Task: estimate the ML-r²SCAN+rVV10 with HSE06 band edges result for the interface between Na (110) and Ga2O3 (11−20) (corundum type).
Answer: ΦBn 0.1 eV

Task: estimate the ML-r²SCAN result for the (01-13) surface of La5Ga3Ag6P3Pd24 [P3m1, no. 156].
Answer: surface energy σ 1.2 J m⁻²

Task: estimate the ML-r²SCAN+rVV10 result for the (210) surface of NaBiSe2 [Fd-3m] (from the bulk band edges).
Answer: ionisation energy 5.1 eV

Task: estimate the ML-r²SCAN+rVV10 result for Im-3m Nb(110) on I-42d CdGeAs2(101) (remark: this method failed a lab check).
Answer: work of interfacial separation 2.7 J m⁻²

Task: estimate the ML-r²SCAN result for LaAg2AlTe4 [I-42m].
Answer: mh 0.4 m_0

Q: What does ML-r²SCAN+U+rVV10 give for Mo2MnS8 [P-1, no. 2] (at a temperature of 300 K)?
A: The lattice thermal conductivity κ_pure of isotopically pure material is 17 W/(m K).

Task: estimate the ML-r²SCAN result for amorphous Co45W36Ir19 (remark: a learned potential made the glass).
Answer: material density 15.5 g/cm^3

Q: What does ML-r²SCAN give for NiGa7ZrGe3 [I4/mmm, no. 139]?
A: The room-temperature resistivity is 28 μΩ-cm.

Task: estimate the ML-r²SCAN+rVV10 result for Ba(110) on BiOCl(001) (matlockite structure) (remark: this method failed a lab check).
Answer: work of separation (WoS) 1.1 J m⁻²

Task: estimate the ML-r²SCAN result for HfAgON [P4/mmm, no. 123].
Answer: shear modulus G 77 GPa

Q: What does ML-r²SCAN give for the (010) surface of Au2La2Na2TeO10 [P21/c, no. 14]?
A: The ionisation energy is 5.2 eV.

Q: What does ML-r²SCAN give for AlKP2O6 [Fdd2, no. 43]?
A: The mh is 4 m_0.